{"formula": "Pb0.5Ca0.5GeO3/CaSnO3, coherently strained to (001)-oriented LaGaO3", "xc": "an ML model of a dielectric-dependent hybrid with spin–orbit coupling", "remark": "this method failed a lab check", "electron barrier from the first layer into the second [eV]": 1.94}
{"formula": "KNbO3/CaTiO3, coherently strained to (001)-oriented Sr0.5Ca0.5ZrO3", "xc": "an ML model of a dielectric-dependent hybrid with spin–orbit coupling", "remark": "this method failed a lab check", "electron barrier from the first layer into the second [eV]": 0.67}
{"formula": "Pb0.5Ca0.5ZrO3/Ba0.5Ca0.5Zr0.75Ge0.25O3, coherently strained to (001)-oriented Ba0.5Sr0.5Zr0.75Hf0.25O3", "xc": "an ML model of a dielectric-dependent hybrid with spin–orbit coupling", "remark": "this method failed a lab check", "electron barrier from the first layer into the second [eV]": -0.05}
{"formula": "CaSnO3/BaZrO3 on BaSn0.5Ge0.5O3(001)", "xc": "an ML model of a dielectric-dependent hybrid with spin–orbit coupling", "remark": "this method failed a lab check", "electron barrier from the first layer into the second [eV]": 0.88}